Surrogate-model predictions

[ML-estimated r2SCAN meta-GGA] anatase titanium dioxide, Ta_{i} diffusion, q = +2: migration barrier = 1.44 eV
[ML-HSE06 hybrid DFT] rhombohedral lanthanum aluminate, Br_{i} diffusion, q = -1: migration barrier = 1.23 eV
[surrogate HSE06 hybrid DFT] Ga2O3 [C2/m], Mo migration by the interstitial mechanism, β-phase, charge +1: migration barrier = 0.77 eV
[ML-predicted r2SCAN meta-GGA] rock-salt titanium carbide, diffusion of the Ag_{C}-V_{C} complex: migration barrier = 5.26 eV
[ML-r2SCAN meta-GGA] 4H-silicon carbide, diffusion of the F_{Si}-V_{Si} complex, q = -1: migration barrier = 6.15 eV
[surrogate r2SCAN meta-GGA] rhombohedral yttrium oxyfluoride, Na_{i} diffusion, q = +1: migration barrier = 1.93 eV
[ML-estimated r2SCAN meta-GGA] corundum alumina, Co_{i} diffusion, q = 0: migration barrier = 1.77 eV
[surrogate HSE06 hybrid DFT] orthorhombic yttrium fluoride, S_{i} diffusion, q = +2: migration barrier = 1.27 eV
[estimated HSE06 hybrid DFT] HfO2 [P21/c], I migration by the interstitial mechanism, monoclinic, charge +1: migration barrier = 2.22 eV
[ML-predicted r2SCAN meta-GGA] fluorite-type cobalt disilicide, diffusion of the Ba_{Co}-V_{Co} complex: migration barrier = 3.12 eV
[surrogate r2SCAN meta-GGA] bixbyite indium oxide, Ag_{i} diffusion, q = +2: migration barrier = 0.85 eV
[estimated HSE06 hybrid DFT] zinc selenide (ZnSe), S_{i} diffusion, q = +2: migration barrier = 1.01 eV
[ML-estimated HSE06 hybrid DFT] Ge [Fd-3m], W migration by the vacancy mechanism, diamond-cubic, on Ge's site, paired with a vacancy of Ge, charge +2: migration barrier = 1.8 eV
[ML-r2SCAN meta-GGA] ZrO2 [P21/c], Fe migration by the interstitial mechanism, monoclinic, charge +1: migration barrier = 2.76 eV
[ML-estimated HSE06 hybrid DFT] silicon (Si), W_{i} diffusion, q = -1: migration barrier = 1.44 eV
[estimated HSE06 hybrid DFT] C [Fd-3m], Zr migration by the vacancy mechanism, diamond-cubic, on C's site, paired with a vacancy of C, charge -1: migration barrier = 9.13 eV